Calculated results with some random noise added

approximate HSE06 hybrid DFT run on m-hafnium oxide, La_Hf-W_Hf complex finished: (-1/-2) CTL above the VBM = 4.83 eV
approximate HSE06 hybrid DFT run on IGZO (P2/m), N_O-V_Ga complex, alloy with ordered site occupancy (remark: the host may rearrange around N_O–v_Ga(+2); the host may rearrange around N_O–v_Ga(+1)) finished: (+2/+1) CTL above the VBM = 1.76 eV
approximate HSE06 hybrid DFT run on monoclinic zirconia (P2_1/c), Al_Zr-Mg_Zr complex (remark: the host may rearrange around Al_Zr–Mg_Zr(+2); the host may rearrange around Al_Zr–Mg_Zr(+1)) finished: (+2/+1) CTL above the VBM = 0.75 eV
approximate HSE06 hybrid DFT run on β-gallium oxide, Cl_O-Li_Ga complex (remark: the host may rearrange around Cl_O–Li_Ga(+2)) finished: (+2/+1) CTL above the VBM = 0.83 eV
approximate HSE06 hybrid DFT run on 2H-aluminum nitride, Zr_Al-V_Al complex finished: (0/-1) CTL above the VBM = 2.38 eV
approximate HSE06 hybrid DFT run on 4H-silicon carbide, B_C finished: (0/-1) CTL above the VBM = 0.36 eV
approximate HSE06 hybrid DFT run on hexagonal lanthanum oxide, N_O-N_O complex (remark: a level of N_O–N_O may be missing) finished: (+2/-2) CTL above the VBM = 3.27 eV
approximate HSE06 hybrid DFT run on anatase TiO2 (I41/amd), vacancy of O next to a vacancy of Ti (remark: the host may rearrange around v_O–v_Ti(+2); a lower state of v_O–v_Ti(+2) may be missing; the host may rearrange around v_O–v_Ti(+1)) finished: (+2/+1) CTL above the VBM = 1.62 eV
approximate HSE06 hybrid DFT run on HZO (Pc), Al_Zr-V_O complex, alloy with ordered site occupancy finished: (+1/0) CTL above the VBM = 4.61 eV
approximate HSE06 hybrid DFT run on 2H-tungsten diselenide (P6_3/mmc), Mo_W-P_Se complex finished: (0/-1) CTL above the VBM = 0.03 eV
approximate HSE06 hybrid DFT run on sapphire (alumina), Si_Al-V_O complex (remark: Si_Al–v_O(-3) can rearrange into a lower defect; Si_Al–v_O can rearrange into a lower defect) finished: (-2/-3) CTL above the VBM = 7.13 eV
approximate HSE06 hybrid DFT run on B4 zinc oxide, N_O-V_Zn complex (remark: N_O–v_Zn can rearrange into a lower defect) finished: (+1/-2) CTL above the VBM = 1.91 eV
approximate HSE06 hybrid DFT run on disilicon dinitride oxide (Cmc2_1), V_O-V_Si complex (remark: the host may rearrange around v_O–v_Si(+2); a lower state of v_O–v_Si(+2) may be missing) finished: (+2/0) CTL above the VBM = 1.76 eV
approximate HSE06 hybrid DFT run on alpha-quartz silica (P3_221), C_Si-S_O complex (remark: C_Si–S_O(-2) can rearrange into a lower defect; some electrons of C_Si–S_O(-2) may be the host's own; C_Si–S_O can rearrange into a lower defect; the host may rearrange around C_Si–S_O(-2)) finished: (-1/-2) CTL above the VBM = 7.37 eV
approximate HSE06 hybrid DFT run on cubic yttrium oxide (Ia-3), Al_Y-Si_Y complex (remark: the host may rearrange around Al_Y–Si_Y(+3)) finished: (+3/+2) CTL above the VBM = 0.2 eV
approximate HSE06 hybrid DFT run on diamond-cubic germanium, S_Ge-F_i complex finished: (+1/-1) CTL above the VBM = 0.16 eV